These calculated values have been blurred a little, so none is exact

approximate DFT-HSE06 gives the hydrogen interstitial complexed with substitutional phosphorus on the silicon site in 4H-silicon carbide [#186] a binding energy Eb (positive = bound) for Fermi level in the middle of the gap of 0.13 eV.

approximate DFT-HSE06 gives an antimony substitutional complexed with a bismuth substitutional in c-silicon an ε(1+/0) − Ev of 0.68 eV.

approximate DFT-HSE06 gives the lithium interstitial complexed with substitutional silicon on the hafnium site in monoclinic hafnium oxide a binding energy Eb (positive = bound) for neutral pair from neutral constituents of 1.87 eV.

approximate DFT-HSE06 predicts that a missing oxygen atom complexed with substitutional silicon on the aluminum site in theta-alumina [#12] has a binding energy Eb (positive = bound) for Si(Al)^• + V(O)^× ⇌ (Si(Al)–V(O))^• of 0.75 eV.

approximate DFT-HSE06 gives the lithium interstitial complexed with substitutional zinc on the gallium site in monoclinic gallium oxide an ε(1+/0) − Ev of 0.62 eV.

approximate DFT-HSE06 predicts that a missing oxygen atom complexed with substitutional chlorine on the oxygen site in monoclinic zirconia (remark: Cl_O–v_O(+5) may not be converged) has an ε(5+/3+) − Ev of 0.61 eV.

approximate DFT-r2SCAN gives In migration by the interstitial mechanism in BN [F-43m] (zinc-blende, charge +1) an energy barrier for three-dimensional migration of 6.17 eV.